Estimates, from a fitted model

Table. ML-estimated volume per atom V₀ [Å³].
F1 Nb1 O2 Rb1 | 14.67
As1 K1 O8 S2 | 14.09
I3 La2 N1 (C2/m, No. 12) | 34.1
As2 Pr1 Se6 Tl1 | 26.7
As2 Mn4 O7 | 13.48
Rb2MgWP2O10 | 14.68